Task: estimate the ML-r2SCAN+rVV10 result for amorphous Si52Al28Cu20 oxide (remark: a learned potential made the glass).
Answer: density 2.84 g/cm^3